According to ML-r2SCAN shifted to the HSE06 gap, BaCd(TeO3)I2 (P-1) has a refractive index at 589 nm of 2.08.
According to ML-r2SCAN+U shifted to the HSE06 gap, Cs2LiCoO4 (Fddd) has a predicted onset above band gap of 0.039 eV.
According to ML-r2SCAN+rVV10, orthorhombic Zn7Si7Hg10Se2 (Pmmm) has a reflectance (650 nm) of 50.8 %.
At the ML-r2SCAN+rVV10 level, triclinic Na2PS5 (P-1) shows a cohesive energy of 3.43 eV/atom.